However they are worded, all statements below give machine-learned estimates of the named method's results, not calculations or measurements. Some random noise has been added.

Within ML-HSE06, the complex binding energy (sum of the two neutral formation energies minus that of the neutral pair) for the first-neighbour pair formed by substitutional Se on the O site and an interstitial Ta atom in CeO2 comes to about -0.23 eV.
In this work, the defect-pair binding energy (all species neutral, positive for attraction) for the Pd_i defect with W on the Ge sublattice as its nearest neighbour in SiGe (F-43m) at the ML-HSE06 level is about 1.45 eV.
We report the ML-r2SCAN relaxed work of adhesion for Ru(0001) in contact with HfO2(001) (tetragonal zirconia structure) across an interface containing N impurities at 7.9e14 cm⁻² (remark: not checked against measurements) as 0.81 J/m2.
The short answer is that the ML-r2SCAN interface segregation energy for the P-on-Si substitution at the interface that Si(001) forms with YPd3 (remark: an idealized interface) is about -0.8 eV.
Evaluating the segregation energy (energy change on moving the dopant from inside the semiconductor to its most stable interface site) for interstitial Zn at the Rh2Si/Si(110) interface (remark: an idealized interface) with ML-r2SCAN gives -2.1 eV.
Applied to Ni(111) bonded to rutile-type SnO2(100) with B at a coverage of 0.54 ML in between (remark: not checked against measurements), ML-r2SCAN gives the relaxed work of separation as about 2.5 J/m2.
The relaxed work of separation (cost per unit area of detaching the film, with the impurity on the more favourable face) that ML-r2SCAN assigns to In(101) in contact with polar orthorhombic hafnia-type HfO2(100) across an interface containing 11.9 atoms of F per square nanometre (remark: not checked against measurements) is about 1.9 J/m2.
ML-HSE06 | the nearest-neighbour configuration of an interstitial Al atom and the S_Si substitutional defect in silicon | pair dissociation energy (energy needed to split the neutral pair into isolated neutral defects) | 1.55 eV
Within ML-r2SCAN, the work of separation for the Cu(111)/orthorhombic perovskite-type LaGaO3(100) junction incorporating 2/3 ML of B (remark: not checked against measurements) comes to 1.5 J/m².
Density functional theory with ML-r2SCAN puts the interfacial dopant segregation energy for the Mg-on-Si substitution at the interface that Si(001) forms with ZrGe2 (remark: an idealized interface) at about -2.9 eV.
If ML-r2SCAN+rVV10 is used for the Rh(001)/CaTiO3(100) (orthorhombic perovskite structure) interface after the addition of F at an areal density of 6.1 nm^-2 (remark: this method failed a lab check: a work of adhesion's change between two substrates), the resulting relaxed work of adhesion is 1.92 J/m².
With exchange and correlation described by ML-HSE06, the pair binding energy for the 1NN complex of a vacancy on the Si sublattice with Cu at a site normally held by Si in SiGe, ordered as zinc blende (the real alloy is random) (remark: all defects neutral) is 1.0 eV.
The ML-HSE06 association energy (energy released on pairing, with all species neutral) for InGaZnO4 (P2/m) containing Y occupying one Ga site and the Br_O substitutional defect as nearest neighbours is about -0.15 eV.
The interstitial trapping energy (energy before capture minus energy after, neutral charge states throughout) obtained with ML-HSE06 for germanium containing the Ag interstitial attached to the N3V complex is about 2.9 eV.
For La at a site normally held by Si and O at an interstitial site side by side in silicon, ML-HSE06 gives the defect binding energy (pair and separate parts all uncharged, positive means bound) as 1.1 eV.
For a system consisting of O at an interstitial site adjacent to the Cu_i defect in orthorhombic Si2N2O, the ML-HSE06 neutral-pair binding energy is 3.3 eV.
Applied to In(101) on Mo-ended cubic perovskite-type SrMoO3(001) with 1.1e15 Cr atoms per square centimetre between them (remark: this method has passed no lab check, and failed one on pairs that react), ML-r2SCAN+rVV10 gives the relaxed work of separation (impurity left on the energetically preferred surface) as about 2.8 J/m².
